Estimates, from a fitted model

# ML-estimated direct gap [eV]; ML-estimated energy gap [eV]; ML-estimated dielectric constant ε_∞; ML-estimated bulk modulus B [gigapascals]
In3NiAgS6: 1.36, 1.33, 8.0, 62
YAgS2: 3.06, 2.59, 6.1, 61
KB3As2S10: 2.94, 2.75, 4.81, 16
Cs2In2PdN4: 1.70, 1.33, 6.3, 50
RuSe0.0197S1.9503: 1.82, 1.37, 13.2, 190
Cu1.8Se0.9S0.1: 1.10, 1.50, 10.1, 80
Al4GeC4: 2.87, 2.25, 7.2, 170